Surrogate-model predictions

1. fluorite-type NiSi2, diffusion of the Ge(Ni)-V(Ni) complex: ML-estimated r²SCAN migration barrier 3.29 eV
2. ordered zincblende Si0.5Ge0.5, Cr(i) diffusion, q=+2: estimated r²SCAN migration barrier 0.73 eV
3. polar orthorhombic HfO2, Pd(i) diffusion, q=0: ML-HSE06 migration barrier 1.2 eV
4. wurtzite ZnO, As(i) diffusion, q=-1: ML-predicted r²SCAN migration barrier 1.02 eV